Machine-learning estimates, not calculations

Within ML-r²SCAN+rVV10, KYS₂(10-14) (R-3m) covered by CoGe₂(201) (Cmce) (remark: this method failed a lab check: work of separation) is found to have an ideal work of separation (W_sep) of 0.62 J/m2.
Within ML-r²SCAN+rVV10, Fm-3m Pd(100) on Pa-3 MgTe2(100) (remark: this method failed a lab check: work of separation) is found to have an ideal work of separation (W_sep) of 2.08 J/m2.
ZnS(110) (F-43m) covered by LuIr₂(100) (Fd-3m) was studied in ML-r²SCAN+rVV10 (remark: this method failed a lab check: work of separation), where its ideal work of separation (W_sep) equals 1.75 J/m2.
Cmc21 SrBi2Ta2O9(100) on Cmc21 Bi2GeO5(100) was studied in ML-r²SCAN+rVV10, where its ideal work of separation (W_sep) equals 2.59 J/m2.